These calculated values have been blurred a little, so none is exact

hafnon (hafnium silicate), complex of Hf-site Y and H in an interstitial position; approximate HSE06; pairing energy (> 0 is attractive) for Y_Hf′ + Hᵢ• -> (Y_Hf–Hᵢ)×: 0.85 eV
wurtzite aluminum nitride [P6₃mc, #186], complex of N-site O and a N-site vacancy; approximate HSE06; pairing energy (> 0 is attractive) for Fermi level at the conduction band minimum: 1.54 eV
cubic silver [Fm-3m, #225], diffusion of interstitial O, fcc; approximate r²SCAN; migration barrier in all three dimensions: 1.09 eV
monoclinic hafnium oxide, complex of O-site S and F in an interstitial position; approximate HSE06 (remark: S_O–F_i can rearrange into a lower defect); (2+/+) charge transition level above the VBM: 1.68 eV
cubic cuprous oxide [Pn-3m, #224], diffusion of interstitial Si, cuprite, neutral; approximate r²SCAN (remark: The search reached its limit of time before it had tried every likely hop, so a lower path is likelier than usual; The lowest form's or the saddle's largest moves, in the smaller cell and then in HSE06, add up to over 0.8 Å, so HSE06's value is less sure); migration barrier in all three dimensions: 2.53 eV
quartz (silica) [P3₂21, #154], complex of Si-site Zr and a Si-site vacancy; approximate HSE06 (remark: a lower state of Zr_Si–v_Si(+1) may be missing; Zr_Si–v_Si can rearrange into a lower defect); pairing energy (> 0 is attractive) for Fermi level at the valence band maximum: 3.5 eV
Nb [Im-3m], Ru migration by the vacancy mechanism, bcc, on Nb's site, paired with a vacancy of Nb; approximate r²SCAN; migration barrier in all three dimensions: 1.5 eV
monoclinic ordered Hf₀.₅Zr₀.₅O₂ [Pc, #7], diffusion of interstitial Ag, ordered ferroelectric, +2 charge state, unpaired electrons: 1; approximate HSE06; migration barrier height along [1 0 0]: 1.36 eV
hexagonal lanthanum oxide [P-3m1, #164], complex of O-site F and an O-site vacancy; approximate HSE06; (2+/+) charge transition level below the CBM: 0.97 eV
β-silicon nitride [P6₃/m, #176], complex of Si-site Al and a N-site vacancy; approximate HSE06; (−/2−) charge transition level above the VBM: 4.14 eV
tetragonal tin dioxide [P4₂/mnm, #136], diffusion of Sn-site Ti via Sn vacancies, rutile, -4 charge state; approximate HSE06; migration barrier height along [0 0 1]: 3.32 eV
cubic yttrium oxide, O-site vacancy; approximate HSE06; (2+/+) charge transition level below the CBM: 2.33 eV
4H-silicon carbide, complex of Si-site P and C-site S; approximate HSE06; pairing energy (> 0 is attractive) for P_Si• + S_C•• -> (P_Si–S_C)•••: -1.31 eV
antiferrodistortive strontium titanate, oxygen–strontium divacancy; approximate HSE06 (remark: sensitive to the host's soft mode; the perfect host can distort, which the reference lacks); pairing energy (> 0 is attractive) for V_O•• + V_Sr′′ -> (V_O–V_Sr)×: 0.24 eV
α-Al2O3 [R-3c], Si on Al's site next to Zr on Al's site; approximate HSE06 (remark: some electrons of Si_Al–Zr_Al(-4) may be the host's own; some electrons of Si_Al(-3) may be the host's own); pairing energy (> 0 is attractive) for Fermi level at the conduction band minimum: 1.54 eV
tetragonal zirconium silicate [I4₁/amd, #141], oxygen–zirconium divacancy; approximate HSE06 (remark: v_Zr(-4) may not be converged); pairing energy (> 0 is attractive) for V_O•• + V_Zr′′′′ -> (V_O–V_Zr)′′: 3.77 eV
diamond cubic silicon, complex of a substitutional Bi dopant and a substitutional Bi dopant; approximate HSE06; pairing energy (> 0 is attractive) for Fermi level at the conduction band minimum: -0.02 eV
wurtzite BeO [P63mc], vacancy of Be next to a vacancy of Be; approximate HSE06 (remark: v_Be–v_Be can rearrange into a lower defect); pairing energy (> 0 is attractive) for V_Be′ + V_Be× -> (V_Be–V_Be)′: 1.03 eV
zinc-blende indium phosphide, complex of P-site N and H in an interstitial position; approximate HSE06 (remark: at or just beyond a band edge in HSE06); (0/−) charge transition level above the VBM: 1.87 eV
alpha-quartz germanium dioxide, complex of Ge-site Si and Ge-site Y; approximate HSE06 (remark: Si_Ge–Y_Ge can rearrange into a lower defect; the host may rearrange around Si_Ge–Y_Ge(+1); the host may rearrange around Si_Ge–Y_Ge(+2)); (2+/+) charge transition level above the VBM: 0.67 eV
diamond-cubic Ge [Fd-3m], As on Ge's site next to Ga on Ge's site; approximate HSE06; pairing energy (> 0 is attractive) for Fermi level in the middle of the gap: 0.4 eV
B4 zinc oxide, complex of O-site N and Zn-site Na; approximate HSE06 (remark: at or just beyond a band edge in HSE06); (−/2−) charge transition level above the VBM: 2.45 eV
monoclinic gallium oxide, complex of O-site Cl and O-site N; approximate HSE06; pairing energy (> 0 is attractive) for Cl_O• + N_O• -> (Cl_O–N_O)••: -0.08 eV
bixbyite In2O3 [Ia-3], C on O's site next to F on O's site; approximate HSE06 (remark: the host may rearrange around C_O–F_O(+5); C_O–F_O(+5) may not be converged; the host may rearrange around C_O(+4)); pairing energy (> 0 is attractive) for C_O•••• + F_O• -> (C_O–F_O)•••••: -1.35 eV
zinc-blende gallium arsenide, complex of Ga-site In and H in an interstitial position; approximate HSE06; pairing energy (> 0 is attractive) for In_Ga× + Hᵢ′ -> (In_Ga–Hᵢ)′: -0.18 eV
cubic gallium phosphide [F-43m, #216], diffusion of Ga-site Hf via Ga vacancies, zinc-blende, -2 charge state; approximate HSE06; migration barrier in all three dimensions: 2.01 eV
orthorhombic disilicon dinitride oxide [Cmc2₁, #36], complex of a N-on-O antisite and a N-on-O antisite; approximate HSE06; pairing energy (> 0 is attractive) for Fermi level at the conduction band minimum: -0.39 eV
wurtzite GaN [P63mc], C on Ga's site next to interstitial N; approximate HSE06; pairing energy (> 0 is attractive) for C_Ga• + Nᵢ•• -> (C_Ga–Nᵢ)•••: 1.79 eV
cubic scandium oxide [Ia-3, #206], complex of Sc-site Al and O-site F; approximate HSE06; pairing energy (> 0 is attractive) for neutral pair from neutral constituents: 0.16 eV
zinc-blende ZnS [F-43m, #216], complex of H in an interstitial position and H in an interstitial position; approximate HSE06; pairing energy (> 0 is attractive) for neutral pair from neutral constituents: 3.52 eV
cubic boron arsenide [F-43m, #216], diffusion of B-site Al via B vacancies, zinc-blende, -3 charge state; approximate HSE06 (remark: The r2SCAN search in 216 sites also met a path whose top is at only about 3.4 eV); migration barrier in all three dimensions: 3.56 eV
monoclinic zirconia, complex of Zr-site Sr and F in an interstitial position; approximate HSE06 (remark: Sr_Zr–F_i can rearrange into a lower defect; F_i can rearrange into a lower defect); pairing energy (> 0 is attractive) for Sr_Zr′′ + Fᵢ′ -> (Sr_Zr–Fᵢ)′′′: 0.45 eV